Values estimated by a neural network for real and hypothetical materials (not simulated directly)

compound & space group & functional & remark & result \\
\hline
Pnma GdScO3(110) on C2/c BiVO4(010) & - & ML-r2SCAN+rVV10 with HSE06 band edges & 4f levels left out & conduction offset (film less substrate) 3.07 eV \\
LuMg$_{2}$Se$_{3}$F & Pc & ML-r2SCAN+rVV10 & - & estimated least direct gap 2.79 eV \\